melt-quenched amorphous Sb–Te–Se (14 at.% Sb, 34 at.% Te and 52 at.% Se) | ML-r2SCAN+rVV10 (remark: a learned potential made the glass) | mass density ρ_m: 5.20 g/cm^3
a-Nb–Sc–Al–P (49 at.% Nb, 18 at.% Sc, 10 at.% Al and 23 at.% P) | ML-DFT-r2SCAN (remark: a learned potential made the glass) | mass density ρ_m: 5.92 g/cm^3
melt-quenched amorphous Ge0.52Nb0.28Hf0.2Ox | ML-r2SCAN+rVV10 (remark: a learned potential made the glass) | mass density ρ_m: 4.83 g/cm^3
a-W–Ni–P (49 at.% W, 40 at.% Ni and 11 at.% P) | ML-DFT-r2SCAN (remark: a learned potential made the glass) | mass density ρ_m: 14.66 g/cm^3
a-Co–Ga–B (62 at.% Co, 21 at.% Ga and 17 at.% B) | ML-DFT-r2SCAN (remark: a learned potential made the glass) | mass density ρ_m: 8.25 g/cm^3
melt-quenched amorphous Si0.51B0.43Ge0.06Ox | ML-r2SCAN+rVV10 (remark: a learned potential made the glass) | mass density ρ_m: 2.15 g/cm^3
amorphous Ga45Zn31W24 oxide | ML-r2SCAN+rVV10 (remark: a learned potential made the glass) | mass density ρ_m: 5.61 g/cm^3
a-Co–Zr–B (56 at.% Co, 8 at.% Zr and 36 at.% B) | ML-DFT-r2SCAN (remark: a learned potential made the glass) | mass density ρ_m: 7.65 g/cm^3